Approximate values from a learned model for materials that may not exist (not calculations)

ML-r²SCAN shifted to the HSE06 gap run on Na₃Gd₂(BO₃)₃ (Amm2) finished: predicted absorption onset energy minus bandgap = 0.533 eV
ML-r²SCAN shifted to the HSE06 gap run on Zr₅Ge₃O₁₆ (P2₁/c) finished: predicted absorption onset energy minus bandgap = 0.178 eV
ML-r²SCAN shifted to the HSE06 gap run on Ca2HfH8 (Immm) finished: predicted absorption onset energy minus bandgap = 0.786 eV
ML-r²SCAN shifted to the HSE06 gap run on Li₂BaP₂O₇ (C2/c) finished: predicted absorption onset energy minus bandgap = 0.844 eV
ML-r²SCAN shifted to the HSE06 gap run on BaSiUO₆ (P3̄1c) finished: predicted absorption onset energy minus bandgap = 0.257 eV
ML-r²SCAN+rVV10 shifted to the HSE06 gap run on TlLiCdTe₂ (P3m1) finished: predicted absorption onset energy minus bandgap = 0.155 eV
ML-r²SCAN shifted to the HSE06 gap run on Sm₂Hf₈O₁₉ (P4̄m2) (remark: 4f levels left out) finished: predicted absorption onset energy minus bandgap = 0.634 eV
ML-r²SCAN shifted to the HSE06 gap run on RbScSnF₆ (P3) finished: predicted absorption onset energy minus bandgap = 0.115 eV
ML-r²SCAN+rVV10 shifted to the HSE06 gap run on Cs2RbGaAs2 (P-6c2) finished: predicted absorption onset energy minus bandgap = 0.330 eV
ML-r²SCAN+U+rVV10 shifted to the HSE06 gap run on KYFeCl₆ (C2) finished: predicted absorption onset energy minus bandgap = 0.883 eV
ML-r²SCAN+rVV10 shifted to the HSE06 gap run on Si16H14O4 (P21/c) finished: predicted absorption onset energy minus bandgap = 0.142 eV
ML-r²SCAN+rVV10 shifted to the HSE06 gap run on GaClBr (P1) finished: predicted absorption onset energy minus bandgap = 0.136 eV
ML-r²SCAN shifted to the HSE06 gap run on Cs₂NaRuOF₅ (I4mm) finished: predicted absorption onset energy minus bandgap = 0.604 eV
ML-r²SCAN shifted to the HSE06 gap run on Ba₃GdCoO₆ (R3̄c) finished: predicted absorption onset energy minus bandgap = 0.112 eV
ML-r²SCAN+rVV10 shifted to the HSE06 gap run on Cs₃K₁₅Gd₂I₂₂ (C2/m) finished: predicted absorption onset energy minus bandgap = 0.480 eV
ML-r²SCAN shifted to the HSE06 gap run on K₂Mg₃O₄ (C2/c) finished: predicted absorption onset energy minus bandgap = 0.108 eV